ML-r2SCAN+rVV10 gives P4/mmm NbRu(111) on P63/mmc MoSe2(0001) (remark: this method failed a lab check) a work of separation (WoS) of 1.52 J/m^2.

ML-r2SCAN+rVV10 gives a film of rhombohedral TlBiTe₂ (0001) on cubic GaAs (110), fit 2 (remark: this method failed a lab check) a work of separation (WoS) of 0.30 J/m^2.

ML-r2SCAN+rVV10 predicts that a film of hexagonal InN (11-20) on cubic BaSnO₃ (100), fit 3 (remark: this method failed a lab check) has a work of separation (WoS) of 2.20 J/m^2.

ML-r2SCAN+rVV10 gives a film of hexagonal NiSb (10-11) on monoclinic HfTe₃ (001) (remark: this method failed a lab check) a work of separation (WoS) of 1.10 J/m^2.

ML-r2SCAN+rVV10 gives I4/mmm In(101) on Pnna SnWO4(010) (remark: this method failed a lab check) a work of separation (WoS) of 0.43 J/m^2.

ML-r2SCAN+rVV10 predicts that I4/mmm Ca4As2O(001) on C2/m As2Te3(001) (remark: this method failed a lab check) has a work of separation (WoS) of 0.68 J/m^2.

ML-r2SCAN+rVV10 predicts that a film of cubic SrHg (111) on cubic HfIr₃ (111) (remark: this method failed a lab check) has a work of separation (WoS) of 2.48 J/m^2.

ML-r2SCAN+rVV10 gives a film of hexagonal InN (10-10) on cubic SrPd₂ (111) (remark: this method failed a lab check) a work of separation (WoS) of 2.21 J/m^2.

ML-r2SCAN+rVV10 predicts that a film of hexagonal BaAgP (10-10) on tetragonal HgCdTe₂ (001) [zincblende (100)] (remark: this method failed a lab check) has a work of separation (WoS) of 0.67 J/m^2.

ML-r2SCAN+rVV10 predicts that a film of cubic YB₁₂ (100) on hexagonal AgCoO₂ (0001) (remark: this method failed a lab check) has a work of separation (WoS) of 2.44 J/m^2.

ML-r2SCAN+rVV10 gives a film of hexagonal WN (0001) on monoclinic LaVO₄ (010), fit 2 (remark: this method failed a lab check) a work of separation (WoS) of 1.98 J/m^2.

ML-r2SCAN+rVV10 predicts that Fm-3m LaN(100) on P4mm BaTiO3(100) (remark: this method failed a lab check) has a work of separation (WoS) of 2.35 J/m^2.

ML-r2SCAN+rVV10 gives a film of cubic PtP₂ (100) on monoclinic PbTi₃O₇ (001) (remark: this method failed a lab check) a work of separation (WoS) of 1.07 J/m^2.

ML-r2SCAN+rVV10 gives a film of cubic VRh₃ (110) on cubic GeTe (110) (remark: this method failed a lab check) a work of separation (WoS) of 3.34 J/m^2.

ML-r2SCAN+rVV10 predicts that a film of tetragonal InGaSb₂ (100) [zincblende (110)] on trigonal Te (10-10) (remark: this method failed a lab check) has a work of separation (WoS) of 0.44 J/m^2.

ML-r2SCAN+rVV10 predicts that a film of orthorhombic FeP₂ (101) on monoclinic Ag₂ZnSiO₄ (010) (remark: this method failed a lab check) has a work of separation (WoS) of 1.84 J/m^2.

ML-r2SCAN+rVV10 predicts that a film of orthorhombic Ru₂Si (001) on monoclinic Al₂O₃ (100) (remark: this method failed a lab check) has a work of separation (WoS) of 0.68 J/m^2.

ML-r2SCAN+rVV10 gives a film of cubic Dy₂O₃ (110) on tetragonal AlInP₂ (112) [zincblende (110)] (remark: this method failed a lab check) a work of separation (WoS) of 1.36 J/m^2.

ML-r2SCAN+rVV10 gives a film of orthorhombic BaCeO₃ (010) on cubic AlP (110) (remark: this method failed a lab check) a work of separation (WoS) of 1.37 J/m^2.

ML-r2SCAN+rVV10 gives a film of cubic Sc₄C₃ (110) on cubic CaF₂ (110) (remark: this method failed a lab check) a work of separation (WoS) of 1.41 J/m^2.

ML-r2SCAN+rVV10 gives a film of tetragonal ZnSnP₂ (100) on hexagonal CuAlO₂ (10-10), fit 2 (remark: this method failed a lab check) a work of separation (WoS) of 0.58 J/m^2.

ML-r2SCAN+rVV10 predicts that a film of cubic NaI (100) on cubic V₃Ge (100) (remark: this method failed a lab check) has a work of separation (WoS) of 0.84 J/m^2.

ML-r2SCAN+rVV10 gives a film of cubic CdS (100) on hexagonal LaSeF (0001) (remark: this method failed a lab check) a work of separation (WoS) of 1.03 J/m^2.

ML-r2SCAN+rVV10 gives a film of cubic C (111) on W (110) [Im-3m], fit 2 (remark: this method failed a lab check) a work of separation (WoS) of 6.62 J/m^2.